# Values estimated by a neural network for possibly hypothetical materials (not first-principles results)

compound, space group, method, shear modulus [GPa]
La3Ga2Ge4, C2/m, ML-DFT-r2SCAN, 33
Y2O2Se, P-3m1, ML-r²SCAN+D4, 67